Estimates, from a fitted model

# ML-estimated melting temperature T_m [K]; ML-estimated formation enthalpy [eV/atom]; ML-estimated Knoop hardness [GPa]
Na6Cd7Ge3Se2S14: 1083 -0.90 1.72
SbIO: 747 -0.93 1.41
As₀.₅₈₂F₀.₃₈₈Se₂: 539 -0.28 0.91
Nd₂BePb₂S₈: 1274 -1.26 2.34
Mg₂Ge₂O₇: 1767 -2.42 9.9
NiCo₂Ge [Fm3̄m]: 1386 -0.21 3.45
barium zirconium selenide: 1707 -1.89 2.25
Se₃Y₂: 1883 -2.14 2.75
BaB₂O₃F₂: 1132 -3.26 4.11
HfYSn: 2162 -0.65 3.19
zirconium(IV) iodide: 707 -1.01 0.78
CsC3: 1041 0.11 2.31
HoSc: 1623 -0.10 0.62
MnAlPbF₇: 1036 -3.12 2.84
Yb₂₆Co₈O₉: 1221 -1.31 3.37
KSbAg2: 912 -0.24 1.09
AgTbSe₂ [I4/mcm]: 1430 -1.36 1.45
Na8CeO6: 1287 -2.01 2.65
Ag₀.₀₇₁₂Cu₁.₇₀₈₈Se: 1152 -0.19 0.99
K₆Zn₃NiI₂Cl₁₂: 713 -1.68 0.80
Hf₅Zn₃: 1645 -0.23 4.12
Bi₂Rh₃SeO: 1213 -0.49 3.37
Eu2SrHg5Pb2: 951 -0.53 1.24
Ba₃Sr₂Si₃Ag₃: 1148 -0.36 2.44